Machine-learning estimates, not calculations

cubic RuAl(100) grown on tetragonal Ta2B(001) was studied in ML-r2SCAN+rVV10, where its work of separation equals 6.97 J/m².
Zr(0001) on B-ended TaB2(0001) (aluminium diboride structure) was studied in ML-r2SCAN+rVV10 (remark: this method has passed no lab check, and failed one on pairs that react), where its work of separation equals 6.55 J/m².
Within ML-r2SCAN+rVV10, a Sr(111)/PtSi(011) stack (remark: this method has passed no lab check, and failed one on pairs that react) is found to have a work of separation of 2.4 J/m².
cubic Ir(100) grown on cubic Si(111) was studied in ML-r2SCAN+rVV10 (remark: this method failed a lab check: work of separation), where its work of separation equals 4.62 J/m².
trigonal CaZn2P2(0001) grown on trigonal Pr2O2S(0001) was studied in ML-r2SCAN+rVV10, where its work of separation equals 1.5 J/m².
a Ta(110)/TaSi2(10−11) stack was studied in ML-r2SCAN+rVV10 (remark: this method has passed no lab check, and failed one on pairs that react), where its work of separation equals 4.27 J/m².
Within ML-r2SCAN+rVV10, TaN(10-10) [P-62m] grown on cubic AlSb(111)B (remark: this method failed a lab check: work of separation) is found to have a work of separation of 2.24 J/m².
cubic BAs(100) grown on orthorhombic RuSb2(101) was studied in ML-r2SCAN+rVV10, where its work of separation equals 1.74 J/m².
cubic Y2C3(110) grown on cubic Ni(110) was studied in ML-r2SCAN+rVV10, where its work of separation equals 3.48 J/m².
Within ML-r2SCAN+rVV10, Al(001) on ReO3(110) (rhenium trioxide structure) (remark: this method has passed no lab check, and failed one on pairs that react) is found to have a work of separation of 1.59 J/m².
hexagonal Tc(0001) grown on cubic TbMg(110) was studied in ML-r2SCAN+rVV10, where its work of separation equals 3.22 J/m².
Within ML-r2SCAN+rVV10, cubic SrMg(100) grown on cubic ErMg(110) is found to have a work of separation of 1.54 J/m².
triclinic HfZrO4(001) [baddeleyite (001)] grown on cubic La2Sn2O7(100) was studied in ML-r2SCAN+rVV10, where its work of separation equals 2 J/m².
cubic ThSe(100) grown on hexagonal Hf5Al3N(10-10) was studied in ML-r2SCAN+rVV10, where its work of separation equals 1.74 J/m².
Within ML-r2SCAN+rVV10, tetragonal VNi3(112) grown on orthorhombic NiSi(001) is found to have a work of separation of 4.1 J/m².
Within ML-r2SCAN+rVV10, cubic HoTl(110) grown on orthorhombic CaTiO3(100) (remark: this method failed a lab check: work of separation) is found to have a work of separation of 2.14 J/m².
Within ML-r2SCAN+rVV10, R-3c Ti2O3(11-20) on Fm-3m La(111) is found to have a work of separation of 2.04 J/m².
rhombohedral Ba2NF(10-14) grown on tetragonal PrOBr(001) was studied in ML-r2SCAN+rVV10, where its work of separation equals 0.4 J/m².
Within ML-r2SCAN+rVV10, Fm-3m Co2MnGe(110) on Pm-3m HfRu(110) is found to have a work of separation of 4.34 J/m².
a Ca(001)/ZrO2-terminated BaZrO3(001) stack was studied in ML-r2SCAN+rVV10 (remark: this method failed a lab check: a work of adhesion's change between two substrates), where its work of separation equals 1.01 J/m².
P6/mmm SrAg5(10-10) on P63/mmc Sm(0001) was studied in ML-r2SCAN+rVV10, where its work of separation equals 2.05 J/m².
tetragonal Ta2B(001) grown on cubic Al(100) was studied in ML-r2SCAN+rVV10, where its work of separation equals 3.96 J/m².
orthorhombic LiB3O5(100) grown on cubic Xe(110) was studied in ML-r2SCAN+rVV10, where its work of separation equals 0.19 J/m².
Within ML-r2SCAN+rVV10, cubic TiIr3(100) grown on tetragonal WSi2(110) is found to have a work of separation of 5.45 J/m².